Machine-learning estimates, not calculations

P63/mmc Dy(0001) on I4/mcm Cr5B3(101) / ML-estimated r²SCAN+rVV10 / interfacial work of separation: 4.3 J/m2
CaZrO3(100) (Pnma) with a Rb2O(110) (Fm-3m) overlayer / ML-estimated r²SCAN+rVV10 / interfacial work of separation: 1.1 J/m2
V3B4(112) (Immm) with a Cu(110) (Fm-3m) overlayer / ML-estimated r²SCAN+rVV10 / interfacial work of separation: 3.6 J/m2
Fd-3m YRh2(111) on Pnnm CaCl2(110) / ML-estimated r²SCAN+rVV10 (remark: this method failed a lab check: work of separation) / interfacial work of separation: 0.9 J/m2
Ta3N5(001) (Cmcm) with a TaO2(100) (P42/mnm) overlayer / ML-estimated r²SCAN+rVV10 (remark: this method failed a lab check: work of separation) / interfacial work of separation: 1.5 J/m2
Si(100) (Fd-3m) with a CuSe2(010) (Pnnm) overlayer / ML-estimated r²SCAN+rVV10 (remark: this method failed a lab check: work of separation) / interfacial work of separation: 2.6 J/m2
Ni(001) bonded to SrMoO4(001) / ML-estimated r²SCAN+rVV10 (remark: this method failed a lab check: a work of adhesion's change between two substrates) / interfacial work of separation: 1.2 J/m2
InBO3(10-14) (R-3c) with a Li(100) (Im-3m) overlayer / ML-estimated r²SCAN+rVV10 (remark: this method failed a lab check: work of separation) / interfacial work of separation: 1.8 J/m2
LaAlO3(110) (Pm-3m) with a PdCu3(110) (Pm-3m) overlayer / ML-estimated r²SCAN+rVV10 (remark: this method failed a lab check: work of separation) / interfacial work of separation: 1.6 J/m2
NbAs(001) (I41md) with a Cr(111) (Im-3m) overlayer / ML-estimated r²SCAN+rVV10 / interfacial work of separation: 4.3 J/m2
AgAlS2(110) (I-42d) with a ZrGe2(001) (Cmcm) overlayer / ML-estimated r²SCAN+rVV10 (remark: this method failed a lab check: work of separation) / interfacial work of separation: 0.9 J/m2
MgS(100) (Fm-3m) with a CsGeI3(11-20) (R3m) overlayer / ML-estimated r²SCAN+rVV10 / interfacial work of separation: 0.2 J/m2
Te2O5(10-1) (P21) with a MoTe2(0001) (P63/mmc) overlayer / ML-estimated r²SCAN+rVV10 / interfacial work of separation: 0.3 J/m2
R-3m Sb(0001) on P63mc ZnS(10-10) [4H polytype] / ML-estimated r²SCAN+rVV10 (remark: this method failed a lab check: work of separation) / interfacial work of separation: 0.3 J/m2
CuAu(101) bonded to MgTiO3(10−14) / ML-estimated r²SCAN+rVV10 (remark: this method failed a lab check: a work of adhesion's change between two substrates) / interfacial work of separation: 0.8 J/m2
Im-3m Fe(110) on I4/m Ba2CaWO6(001) / ML-estimated r²SCAN+rVV10 (remark: this method failed a lab check: work of separation) / interfacial work of separation: 1.3 J/m2